Output of a DFT surrogate for materials that may not exist (not first-principles results)

Crystal; Space group; System; Method; Remark; Result
As20Cd3Mg2Sn10Zn5; P1; -; ML-DFT-r2SCAN; -; high-frequency relative permittivity 13
Ca3Ce4Mg6N14Sn2; I4_1/a; Al_Mg, under the most favorable growth conditions for the defect; ML-r²SCAN with HSE06 band edges; further charges may be stable; midgap formation energy 0.0 eV
cubic K2Mn2O12S3; -; -; ML-DFT-HSE06; -; high-frequency relative permittivity 2.4
As2CoCs4S8; P-1; -; ML-DFT-HSE06; -; enthalpy of formation -0.8 eV per atom
BaO10SSeSr3; I4_1/amd; -; ML-r²SCAN+rVV10; -; predicted band gap 3.7 eV
NiP on Si(001), with segregated C; -; -; ML-r²SCAN with HSE06 band edges; this method failed a lab check; n-type Schottky barrier 0.6 eV
Zr2AgGa2; P4/mbm; -; ML-DFT-r2SCAN; -; predicted band gap 0.0 eV
LaTcIn2; Cmcm; -; ML-DFT-r2SCAN; -; bulk modulus B0 77 GPa
a-B0.7La0.3O1.5 deposited on GaSb; -; -; ML-r²SCAN with hybrid band edges; "a learned potential made the glass; this method failed a lab check"; conduction band offset (B0.7La0.3O1.5 relative to GaSb) 3.4 eV
Br6F2Na6Zn; Fm-3m; -; ML-r²SCAN+rVV10; -; hole mass 3 m_0
amorphous Mg52Si48 oxynitride with 21% N; -; -; an ML model of a learned potential; -; ρ 2.8 g/cc
In0.6875Al0.0625Ga0.25P–GaP0.3125As0.6875 heterointerface on a (001) AlAs substrate; -; -; ML-HSE06+SOC; this method failed a lab check; VBO (In0.6875Al0.0625Ga0.25P − GaAs0.6875P0.3125) -0.4 eV
FePtRh6; P-6m2; -; ML-DFT-r2SCAN; -; Drude plasma energy ħΩ_p 4.3 eV
amorphous Al2O3-SiO2-SrO (38.9 mol% Al2O3 and 2.8 mol% SrO, balance SiO2); -; -; ML-DFT-r2SCAN; a learned potential made the glass; energy of formation -3.0 eV per atom
amorphous As22S18Se11Te49; -; -; ML-r²SCAN+D3; a learned potential made the glass; predicted band gap (tail states excluded) 1.1 eV
Al3Sc(111) in contact with polar orthorhombic hafnia-type ZrO2(110); -; -; ML-r²SCAN+rVV10 with HSE06 band edges; -; n-type Schottky barrier 1.4 eV